| compound | theory | electron injection barrier [eV] |
|---|---|---|
| CuZn(110) coating on LaInO3(001) (orthorhombic perovskite type) | ML-r2SCAN+rVV10 with HSE06 band edges | 1.60 |
| Sr(111) coating on KBr(110) (rock salt type) | ML-r2SCAN+rVV10 with HSE06 band edges | 0.75 |
| Ba(110) on SnO2-ended BaSnO3(001) (cubic perovskite structure) | ML-r2SCAN+rVV10 with HSE06 band edges | -0.74 |
| Pt(111) coating on PbWO4(001) (scheelite type) | ML-r2SCAN+rVV10 with HSE06 band edges | 2.17 |